Machine-learning estimates, not calculations

formula; theory; remark; work of separation [J/m²]
tetragonal Zr2Ni(110) grown on cubic LuRh2(111); ML-r²SCAN+rVV10; -; 5.28
tetragonal CoPt(101) grown on trigonal BaMg2As2(10-11); ML-r²SCAN+rVV10; this method failed a lab check: work of separation; 1.43
CsCl-type TiRe(110) grown on cubic SrF2(111); ML-r²SCAN+rVV10; this method failed a lab check: work of separation; 0.56
tetragonal TiAl(101) grown on trigonal SrGeTeO6(0001); ML-r²SCAN+rVV10; this method failed a lab check: work of separation; 0.47
Pm-3m Pd3Sn(110) on Pm-3m KZnF3(100); ML-r²SCAN+rVV10; this method failed a lab check: work of separation; 1.01
cubic CoGa(110) grown on inverse perovskite Ti3InN(100); ML-r²SCAN+rVV10; -; 3.42
rhombohedral NiS(02-21) grown on SiO2(001) [P41212]; ML-r²SCAN+rVV10; this method failed a lab check: work of separation; 1.03
Pnma Co2Si(101) on I4/mcm W2B(101); ML-r²SCAN+rVV10; -; 5.65
CuAu-I-type MnPt(101) grown on tetragonal YSi2(001); ML-r²SCAN+rVV10; -; 2.97
cubic LaTe(100) grown on tetragonal Nb5Si3(100); ML-r²SCAN+rVV10; -; 2.04
trigonal Ni2In3(0001) grown on D019 Ti3Al(0001); ML-r²SCAN+rVV10; -; 2.7
cubic Fe(110) grown on hexagonal WN(0001); ML-r²SCAN+rVV10; -; 5.96
hexagonal LiPd(10-10) grown on cubic LaH2(111); ML-r²SCAN+rVV10; -; 2.46
tetragonal Pt3Ge(112) grown on cubic Ca3BiN(110); ML-r²SCAN+rVV10; this method failed a lab check: work of separation; 2.1
rhombohedral perovskite LaCuO3(11-20) grown on TiAl3-type NbGa3(112); ML-r²SCAN+rVV10; -; 2.73
orthorhombic Nb2C(100) grown on trigonal HfS2(0001); ML-r²SCAN+rVV10; this method failed a lab check: work of separation; 1.86
orthorhombic Ni2Si(101) grown on monoclinic TaAs2(20-1); ML-r²SCAN+rVV10; -; 2.53
cubic Sc3InN(110) grown on orthorhombic CaTiO3(001); ML-r²SCAN+rVV10; this method failed a lab check: work of separation; 1.75
rhombohedral LaAlO3(0001) grown on hexagonal SrIn2P2(0001); ML-r²SCAN+rVV10; -; 1.04
I-42d CuAlSe2(101) on Pm-3m KZnF3(110); ML-r²SCAN+rVV10; -; 1.13
Pd(001) on top of ZrO2(100) (polar orthorhombic hafnia type); ML-r²SCAN+rVV10; this method failed a lab check: a work of adhesion's change between two substrates; 1.35
Zr(0001) on top of Hf-ended orthorhombic perovskite-structured SrHfO3(101); ML-r²SCAN+rVV10; this method failed a lab check: a work of adhesion's change between two substrates; 1.99
tetragonal Hf3Si2(110) grown on orthorhombic V2MoO8(010); ML-r²SCAN+rVV10; this method failed a lab check: work of separation; 4.69
Fm-3m TaN(100) on Im-3m Cr(110); ML-r²SCAN+rVV10; -; 3.01